1L bismuth oxychloride on a cobalt disilicide (110) electrode was studied in ML-r2SCAN+rVV10 with HSE06 band edges (remark: this method failed a lab check), where its electron barrier equals -0.02 eV. 1L hafnium disulfide on a Ta2Se electrode was studied in ML-r2SCAN+rVV10 with HSE06 band edges (remark: this method failed a lab check), where its electron barrier equals 0.23 eV.